crystal; space group; case; theory; remark; result
Rh17O21N3; #1; antisite Rh on the N sublattice; ML-hybrid DFT (HSE06); further charges may be stable; transition level above valence band (0/-1) 1.20 eV
melt-quenched amorphous Mg15.9Al12.3In11.5Zn4.4O55.9; -; -; ML-r2SCAN+rVV10; a learned potential made the glass; formation energy -2.53 eV/atom